Calculated results with some random noise added

Formula, Symmetry, Case, Method, Remark, Result
HfO2, Pca21, Si on Hf's site next to Ti on Hf's site, approximate DFT-HSE06, -, "pairing energy (neutral defects, energy cost of separating the pair) 0.59 eV"
HfZrO4, "Pc, #7", "W-Sr pair (W_Hf–Sr_Hf), an ordered alloy", approximate DFT-HSE06, -, "pairing energy (Sr_Hf^{2-} + W_Hf^{+} -> (Sr_Hf–W_Hf)^{-}, energy cost of separating the pair) 0.65 eV"
monoclinic ZrO2, -, Sc-N pair (Sc_Zr–N_O), approximate DFT-HSE06, -, "pairing energy (N_O^{-} + Sc_Zr^{-} -> (N_O–Sc_Zr)^{2-}, energy cost of separating the pair) -0.68 eV"
diamond cubic Si, "Fd-3m, #227", Ga-Ga pair (Ga_Si–Ga_Si), approximate DFT-HSE06, -, "pairing energy (Fermi energy at the valence band edge, energy cost of separating the pair) 0.71 eV"
monoclinic Ga2O3, -, Li-Li pair (Li_Ga–Li_Ga), approximate DFT-HSE06, -, "pairing energy (neutral defects, energy cost of separating the pair) 2.46 eV"
α-Al2O3, R-3c, F on O's site next to a vacancy of O, approximate DFT-HSE06, -, "pairing energy (F_O^{+} + V_O^{+} -> (F_O–V_O)^{2+}, energy cost of separating the pair) -0.27 eV"
wurtzite AlN, P63mc, C on N's site next to O on N's site, approximate DFT-HSE06, -, "pairing energy (C_N^{0} + O_N^{+} -> (C_N–O_N)^{+}, energy cost of separating the pair) -0.16 eV"
wurtzite ZnO, -, Li-Li pair (Li_Zn–Li_Zn), approximate DFT-HSE06, a level of Li_Zn(0) may be missing; Li_Zn probably holds its hole too weakly here, "pairing energy (neutral defects, energy cost of separating the pair) -0.46 eV"
bixbyite In2O3, "Ia-3, #206", O-Si pair (O_i–Si_In), approximate DFT-HSE06, -, "pairing energy (Si_In^{+} + O_i^{2-} -> (Si_In–O_i)^{-}, energy cost of separating the pair) 1.36 eV"
4H-SiC, -, vacancy-Si pair (V_C–Si_C), approximate DFT-HSE06, Si_C–v_C can rearrange into a lower defect, "pairing energy (neutral defects, energy cost of separating the pair) 2.15 eV"
alpha-SnO, P4/nmm, N on O's site next to interstitial H, approximate DFT-HSE06, -, "pairing energy (neutral defects, energy cost of separating the pair) 1.6 eV"
hexagonal GaN, -, Ca-Be pair (Ca_Ga–Be_Ga), approximate DFT-HSE06, -, "pairing energy (Be_Ga^{-} + Ca_Ga^{-} -> (Be_Ga–Ca_Ga)^{2-}, energy cost of separating the pair) -0.87 eV"